Formula	Theory	Remark	Work of separation [J/m²]
film of SiC$_2$N$_4$(100) (Pn$\bar{3}$m) on InGaO$_3$(11$\bar{2}$0) (P6$_3$/mmc)	ML-r²SCAN+rVV10	this method failed a lab check	1.28